Estimates, from a fitted model

For each compound: ML-estimated highest phonon frequency [cm^-1]; ML-estimated Debye temperature [K]
PdK2I6 is 200 110
Y2CrSO8 is 1132 477
CaIr0.86Pt0.14O3 is 681 388
Mn0.48Fe0.52CO3 is 1435 498
NaTlF3 is 442 220
Na2NiW2O8 is 919 372
Rb2PdBr4 (rubidium tetrabromopalladate) is 241 131
Fe1.93Cr0.07O3 is 658 580
Pb0.4Sb0.188Sn0.212In0.2Te is 86.4 169
Sr3(AsO4)2 is 877 388
K2CoTe2O8 is 789 334
HoSbSe4 is 236 193
orthorhombic Ta1.95Nb0.05H0.94 (C222, no. 21) is 1140 304
KSr2BrS6 is 455 228
CaCu3Ti3.8Fe0.2O12 is 758 631
YGa5.3Cu0.7 is 259 315
SnTiHf4Te12 is 225 172
Sc3WBr3O6 is 856 288
CdNa4P2 is 338 272
ZnCl2O8 is 1206 319
Ni2LaGe2F15 is 672 354
Y2CdO4 is 593 399
CdLa2SiP4 is 434 318
V2Sr3S8 is 485 258
K2SnF6 (potassium hexafluorostannate) is 576 257
LiBr0.26Cl0.74 is 231 350
CsC is 1692 123
W2CF8 is 1089 208
WSrBa2O6 is 820 304
TiFePr0.93Nd0.07PbO6 is 729 397
Na2Cu2 is 214 208
Rb2NaY0.99Cr0.01Cl6 is 287 210